Compound & Method & Interface energy [J/m²] \\
\hline
CuAl/β-Ga$_2$O$_3$(-201) Schottky contact & ML-r²SCAN & -2.70 \\
CoSi2 on InGaP2(110) & ML-r²SCAN & 1.42 \\
Rh$_3$Se$_8$/AlSb(001) Schottky contact & ML-r²SCAN & 0.10 \\
ReB2 on SiGe(001) & ML-r²SCAN & 2.59 \\
Ta$_2$B/GaN(10-10) Schottky contact & ML-r²SCAN & 1.68 \\
RuSb/6H-SiC(0001) Schottky contact & ML-r²SCAN & 1.34 \\
Y$_3$Si$_5$/β-Ga$_2$O$_3$(-201) Schottky contact & ML-r²SCAN & -3.75 \\
Yb$_3$Si$_5$/InP(001) Schottky contact & ML-r²SCAN & 0.18 \\
Tm/GaN(10-10) Schottky contact & ML-r²SCAN & -3.33 \\
Nb/InAlP$_2$(001) Schottky contact & ML-r²SCAN & -0.47 \\
AuCu$_3$/Ge(111) Schottky contact & ML-r²SCAN & 0.73 \\
Ti3Sb on AlP(001) & ML-r²SCAN & 0.18 \\
Sr/H-terminated diamond(001) Schottky contact & ML-r²SCAN & 0.46 \\
Hf$_5$Ge$_3$/Ga$_2$AsP(110) Schottky contact & ML-r²SCAN & 0.41 \\
TiCu$_2$Al/BAs(001) Schottky contact & ML-r²SCAN & 1.09 \\
TaIr/InAs(001) Schottky contact & ML-r²SCAN & 1.14 \\
Ti$_2$Cu$_3$/AlN(0001) Schottky contact & ML-r²SCAN & 1.82 \\
TiAl$_3$/Ga$_2$AsP(001) Schottky contact & ML-r²SCAN & 0.87 \\
YCu$_2$/ZnO(0001) Schottky contact & ML-r²SCAN & -4.09 \\
YCu2 on 6H-SiC(000-1) & ML-r²SCAN & 1.19 \\
Ta$_3$B$_4$/4H-SiC(0001) Schottky contact & ML-r²SCAN & 2.19 \\
FeGe/Si(111) Schottky contact, with Pt segregated at the interface & ML-r²SCAN & 0.51 \\
CoSn$_2$/GaSb(110) Schottky contact & ML-r²SCAN & 0.61 \\
CuS$_2$/3C-SiC(001) Schottky contact & ML-r²SCAN & 0.44 \\
PtGa$_2$/AlGaAs$_2$(001) Schottky contact & ML-r²SCAN & 0.91 \\
Hf$_2$Ga$_3$/CdSe(000-1) Schottky contact & ML-r²SCAN & 0.22 \\
Pd3Pb on Cd2SeTe(001) & ML-r²SCAN & 0.50 \\
ZrB$_{12}$/ZnO(000-1) Schottky contact & ML-r²SCAN & -1.11 \\
α-FeSi2 on 6H-SiC(000-1) & ML-r²SCAN & 1.47 \\
RhGa on 4H-SiC(000-1) & ML-r²SCAN & 1.48 \\
MgLa/GaAs(001) Schottky contact & ML-r²SCAN & -2.28 \\
CrB on diamond(001) & ML-r²SCAN & 4.69 \\